Rough figures, taken from calculations and perturbed at random

## HfO2 in Pca21, Zr replacing a Hf atom next to a H interstitial
approximate HSE06 results
binding energy for E_F pinned at mid-gap: -0.07 eV

## 4H-SiC in P63mc, Si vacancy with a single Ti atom replacing Si as its nearest neighbour
approximate HSE06 results
remark: Ti_Si–v_Si can rearrange into a lower defect
ε(-2/-3) above the valence band maximum: 3 eV

## α-Al2O3, C at an O site
approximate HSE06 results
energy of the 0/-1 transition below the conduction band bottom: 4.77 eV

## low quartz (SiO2), single Ga atom replacing Si as a nearest neighbour of substitutional Mg on the Si site
approximate HSE06 results
remark: Ga_Si–Mg_Si(-3) may not be converged
pair binding energy at total charge -3: -2.19 eV